Estimated by a model fitted to DFT

At the ML-r2SCAN+rVV10 level, hexagonal LaZn5(10-10) with an orthorhombic BiTi8O7(010) overlayer shows a work of separation (WoS) of 1.6 J/m2.
At the ML-r2SCAN+rVV10 level, V(110) on PtSi(111) (MnP structure) (remark: this method has passed no lab check, and failed one on pairs that react) shows an interfacial cleavage energy of 4.2 J/m2.